Approximate values from a learned model for known or invented materials:

- a-TaO1.82P0.45/Si insulator-semiconductor interface: ML-r²SCAN with hybrid band edges (remark: a learned potential made the glass; this method failed a lab check) electron barrier 0.68 eV
- CuAu(101) in contact with rock salt-type LiF(001): ML-r²SCAN+rVV10 (remark: this method failed a lab check) work of separation 0.38 J/m²
- TiRe/CdTe(110) Schottky junction: ML-r²SCAN with HSE06 band edges (remark: this method failed a lab check) electron barrier -0.03 eV
- K2CaTiO4 in I-42m: ML-r2SCAN meta-GGA mean electron effective mass 0.64 electron masses
- La2Rh3PdAs4 in P-4m2, neutral Rh vacancy, Rh-rich: ML-r2SCAN meta-GGA formation energy 0.93 eV
- V6TcRh in I4/mmm, (103) surface: ML-r2SCAN meta-GGA surface energy 3.26 J/m²
- RbSmAl3B2 in P6/mmm, (10-11) surface: ML-r2SCAN meta-GGA adsorption energy of H by r2SCAN -0.69 eV
- Mn18Ni14IrCu7 in R3m, (10-17) surface plane: an ML model of the study of adsorption in HSE06+D4 (starting from r²SCAN's structures) adsorption energy of S by HSE06+D4 -2.60 eV
- cubic Fe(100) deposited on rock-salt PbPo(100): ML-r²SCAN+rVV10 with HSE06 band edges (remark: this method failed a lab check) electron barrier -0.35 eV
- BaRu2BP in I4mm: ML-r2SCAN meta-GGA bulk modulus 92 GPa
- Mg3ZnIn in C2/m: ML-HSE06 hybrid DFT predicted band gap 0.00 eV
- Mg2Ga3 in P4/mbm: ML-r2SCAN meta-GGA shear modulus 20.7 GPa